{"formula": "amorphous GeAsTeSe (atomic ratio Ge:As:Te:Se = 16:40:40:4)", "xc": "ML-r2SCAN+D3", "remark": "a learned potential made the glass", "formation energy [eV/atom]": 0.09}
{"formula": "ordered MgTe0.25Se0.75", "sg": "Pmm2", "xc": "ML-HSE06", "formation energy [eV/atom]": -1.31}